# Output of a DFT surrogate for materials that may not exist

Calculations on ordered Sr<sub>0.4</sub>Ca<sub>0.6</sub>CrO<sub>4</sub> (P2<sub>1</sub>2<sub>1</sub>2<sub>1</sub>) with ML-r²SCAN+D4 yield a static dielectric constant of 9.2.

With ML-r²SCAN with HSE06 band edges, we obtain for an O vacancy (Vac<sub>O</sub>) in Ca<sub>2</sub>Sc<sub>2</sub>Ta<sub>4</sub>V<sub>3</sub>O<sub>20</sub> (R3m) (at the chemical potential limit most favorable to the defect) (remark: further charges may be stable) a formation energy with Fermi level in mid gap of 0.86 eV.

With ML-r²SCAN with HSE06 band edges, we obtain for Li substituting for Sc (Li<sub>Sc</sub>) in scandium(III) sulfide (P-1) (at the chemical potential limit most favorable to the defect) (remark: further charges may be stable) a formation energy with Fermi level in mid gap of 0.79 eV.

With ML-r²SCAN+rVV10, we obtain for orthorhombic BaCO<sub>3</sub> (001) on top of hexagonal Ta<sub>4</sub>AlC<sub>3</sub> (0001) (remark: this method failed a lab check) a work of separation of 0.88 J/m².

Calculations on a film of orthorhombic Ag₂BaSnSe₄(001) on cubic Co₂MnGa(100) with ML-r²SCAN+rVV10 (remark: this method failed a lab check) yield a work of separation of 2.11 J/m².

With ML-r²SCAN+U, we obtain for Cs<sub>2</sub>RbV<sub>3</sub>Br<sub>8</sub>F<sub>4</sub> (P2<sub>1</sub>/c) a formation energy of -2.05 eV/atom.

Calculations on a-ZrO<sub>2</sub> with a crystalline RhAl overlayer, with 7 interfacial O atoms per nm² with ML-r2SCAN meta-GGA (remark: a learned potential made the glass) yield a unrelaxed work of separation of 3.92 J/m².

With ML-r2SCAN meta-GGA, we obtain for ScTa6Ti3Mo12 (I-4m2) a plasma frequency of 5.41 eV.

With an ML model of a dielectric-dependent hybrid with spin–orbit coupling, we obtain for a PbZrO<sub>3</sub>/PbZr<sub>0.5</sub>Sn<sub>0.5</sub>O<sub>3</sub> heterostructure (substrate: KTaO<sub>3</sub>(001)) (remark: this method failed a lab check) a hole barrier from the first layer into the second of 0.23 eV.

With ML-HSE06 with spin–orbit coupling, we obtain for a CdSeTe (Te fraction 0.9375)/In<sub>0.6875</sub>Al<sub>0.125</sub>Ga<sub>0.1875</sub>Sb heterostructure (substrate: CdTe(001)) (remark: this method failed a lab check) an electron barrier from the first layer into the second of -0.28 eV.

Calculations on a Li<sub>2</sub>SrSn(10-10) slab (P6<sub>3</sub>/mmc) with ML-r2SCAN meta-GGA yield an ionization energy of 2.67 eV.

Calculations on the In–Tl exchange defect in TlIn<sub>2</sub>Se<sub>3</sub> (P-3m1) (charge: 0) with ML-r2SCAN meta-GGA yield an energy to exchange two nearby atoms of 0.64 eV.